Surrogate-model predictions for materials that may not exist (not simulated directly):

Within ML-r²SCAN+rVV10, Rb2PbMg2Se4 [#12] is found to have an energy distance from the lowest conduction band to the next of 0.55 eV.
Within ML-r²SCAN+rVV10, TiTeSe2O8 [Aem2] is found to have an energy distance from the lowest conduction band to the next of 0.12 eV.
HfSb2Se7 [#70] was studied in ML-r²SCAN+rVV10, where its energy distance from the lowest conduction band to the next equals 0.02 eV.
Within ML-r²SCAN+rVV10, (NH4)4(HTeOF3)(HTeSeO5F3)(SeO4) [#1] is found to have an energy distance from the lowest conduction band to the next of 0.24 eV.
Ca10(PO4)6Sb [#147] was studied in ML-r²SCAN, where its energy distance from the lowest conduction band to the next equals 0.88 eV.
pyrite-type MgO2 was studied in ML-r²SCAN, where its energy distance from the lowest conduction band to the next equals 0.03 eV.
Cs5YTa4Se12 [#84] was studied in ML-r²SCAN+rVV10, where its energy distance from the lowest conduction band to the next equals 0.02 eV.
LiAlSiO4 [#29] was studied in ML-r²SCAN, where its energy distance from the lowest conduction band to the next equals 1.57 eV.
Within ML-r²SCAN, Fr6KRb2Na3Cr4H24 [#164] is found to have an energy distance from the lowest conduction band to the next of 0.25 eV.
CsSe2O4 [#14] was studied in ML-r²SCAN, where its energy distance from the lowest conduction band to the next equals 0.00 eV.
Bi13H12TeB3O3 [Cc] was studied in ML-r²SCAN+rVV10, where its energy distance from the lowest conduction band to the next equals 0.15 eV.
Within ML-r²SCAN+rVV10, RbKCd2Sb2 [#164] is found to have an energy distance from the lowest conduction band to the next of 0.40 eV.
Within ML-r²SCAN, AlMgScSe3 [C2/m] is found to have an energy distance from the lowest conduction band to the next of 0.34 eV.
Ge15H13FO5 [P1] was studied in ML-r²SCAN+rVV10, where its energy distance from the lowest conduction band to the next equals 0.16 eV.
Within ML-r²SCAN+rVV10, Se17H12ClNO2 [#2] is found to have an energy distance from the lowest conduction band to the next of 0.05 eV.
Within ML-r²SCAN+rVV10, Cs2CaSrCl6 [Fm-3m] is found to have an energy distance from the lowest conduction band to the next of 0.21 eV.